Surrogate-model predictions

At the ML-r2SCAN+rVV10 level, the In(101)/YAlO3(001) interface (remark: this method failed a lab check: a work of adhesion's change between two substrates) shows an interfacial work of separation of 0.8 J m-2.

At the ML-r2SCAN+rVV10 level, I-42d CdSnAs2(101) on P42/mnm MgF2(110) shows an interfacial work of separation of 0.4 J m-2.

At the ML-r2SCAN+rVV10 level, a trigonal IrGe4(10-11)/cubic ZnSe(110) junction (remark: this method failed a lab check: work of separation) shows an interfacial work of separation of 0.5 J m-2.

At the ML-r2SCAN+rVV10 level, a cubic Ni(100)/cubic GaAs(100) junction (remark: this method failed a lab check: work of separation) shows an interfacial work of separation of 3.3 J m-2.

At the ML-r2SCAN+rVV10 level, Ta(110) on Y2SiO5(001) (X2 oxyorthosilicate structure) (remark: this method failed a lab check: a work of adhesion's change between two substrates) shows an interfacial work of separation of 1.4 J m-2.

At the ML-r2SCAN+rVV10 level, a monoclinic MoO2(10-1)/rhombohedral ZnPdF6(0001) junction (remark: this method failed a lab check: work of separation) shows an interfacial work of separation of 1 J m-2.

At the ML-r2SCAN+rVV10 level, an orthorhombic BaH2(001)/tetragonal SrO2(001) junction shows an interfacial work of separation of 0.6 J m-2.

According to ML-r2SCAN+rVV10, a monoclinic HfS3(001)/tetragonal Ba3SiO5(001) junction has an interfacial work of separation of 0.4 J m-2.